Approximate values from a learned model for known or invented materials (not first-principles results)

We ran ML-r2SCAN+rVV10 on Pca21 CoAsS(010) on I4/mmm CaO2(001) and found that its interface dipole Δ is 0.25 eV.
When rhombohedral Sb(0001) on top of orthorhombic Sr2Si(100) is calculated with ML-r2SCAN+rVV10, the interface dipole Δ is 2.08 eV.